LiInS2 in Pna21, orthorhombic / ML-r²SCAN / r2SCAN-BTE orientationally averaged lattice thermal conductivity at 300 K in the isotopically pure limit: 7.0 W m-1 K-1
SrTlP2Ru3O14 in Cc, at 300 K / ML-r²SCAN / isotope-pure lattice thermal conductivity (LTC): 1.68 W m-1 K-1
Zn2Ge2AsP3 in C2, monoclinic / ML-r2SCAN+rVV10 / r2SCAN-BTE orientationally averaged lattice thermal conductivity at 300 K in the isotopically pure limit: 31.7 W m-1 K-1
AgGa3As2Se2 in P-4m2, tetragonal / ML-r2SCAN+rVV10 / r2SCAN-BTE orientationally averaged lattice thermal conductivity at 300 K in the isotopically pure limit: 2.26 W m-1 K-1
Ra2CaUO6 in P21/c, monoclinic / ML-r²SCAN / r2SCAN-BTE orientationally averaged lattice thermal conductivity at 300 K in the isotopically pure limit: 1.57 W m-1 K-1
Cs2UTe4Pb3S3 in C2/c, at 300 K / ML-r2SCAN+rVV10 / isotope-pure lattice thermal conductivity (LTC): 0.49 W m-1 K-1
La2InSbO7 in Imma, orthorhombic, temp. 300 K / ML-r²SCAN / isotope-pure lattice thermal conductivity (LTC): 4.0 W m-1 K-1
RbMn2InO4 in R-3m, rhombohedral, temperature: 300 / ML-r²SCAN / r2SCAN-BTE orientationally averaged lattice thermal conductivity at 300 K in the isotopically pure limit: 7.9 W m-1 K-1
MnSiNiF8 in C2/m, at 300 K / ML-r²SCAN / isotope-pure lattice thermal conductivity (LTC): 3.20 W m-1 K-1
SrCuV2O7 in Fmmm, orthorhombic, temp. 300 K / ML-r²SCAN / isotope-pure lattice thermal conductivity (LTC): 2.71 W m-1 K-1
Cs2Pd3S4 in Fmmm, at 300 K / ML-r²SCAN / isotope-pure lattice thermal conductivity (LTC): 2.88 W m-1 K-1
YCo3O6 in Cmcm, orthorhombic, temperature: 300 / ML-r²SCAN / r2SCAN-BTE orientationally averaged lattice thermal conductivity at 300 K in the isotopically pure limit: 39 W m-1 K-1
NaCrF4 in P21/c, at 300 K / ML-r2SCAN+U / isotope-pure lattice thermal conductivity (LTC): 1.96 W m-1 K-1
La6Al2SnSe14 in P3, trigonal, temp. 300 K / ML-r²SCAN / isotope-pure lattice thermal conductivity (LTC): 0.98 W m-1 K-1
Hf2Ru3Sb2 in R3m, rhombohedral, temperature: 300 / ML-r²SCAN / r2SCAN-BTE orientationally averaged lattice thermal conductivity at 300 K in the isotopically pure limit: 11.3 W m-1 K-1
RbFe2F5 in Imma, orthorhombic, temp. 300 K / ML-r²SCAN / isotope-pure lattice thermal conductivity (LTC): 1.72 W m-1 K-1